Surrogate-model predictions for real and hypothetical materials (not first-principles results).

[ML-r2SCAN] Ca2Ga10Pd4Au (space group P-6m2): K/μ = 3.91
[ML-r2SCAN] cubic TiFeRuZn (space group F-43m, cubic): K/μ = 2.80
[ML-r2SCAN] SrMnYGa2 (space group P1): K/μ = 1.65
[ML-r2SCAN] orthorhombic Sr3O2(CrO4) (space group Cmc21, orthorhombic): K/μ = 2.28
[ML-r2SCAN] monoclinic BaIn2Ga2O7 (space group C2, monoclinic): K/μ = 2.62
[ML-r²SCAN+rVV10] Sr3Be2Sb2As2 (space group Cmc21): K/μ = 1.46
[ML-r2SCAN] trigonal Ca4ZrScIn12Ir4 (space group P-31m, trigonal): K/μ = 2.21
[ML-r2SCAN] LuTa3O9 (space group P21/m): K/μ = 1.59
[ML-r2SCAN] orthorhombic Ce3Ga5 (space group Cmcm, orthorhombic): K/μ = 1.64
[ML-r2SCAN] tetragonal TmZrSb (space group I4/mmm, tetragonal): K/μ = 2.00
[ML-r2SCAN] SrRhFe4 (space group P-6m2): K/μ = 2.16
[ML-r²SCAN+rVV10] orthorhombic SnAs2S7 (space group Fddd, orthorhombic): K/μ = 1.78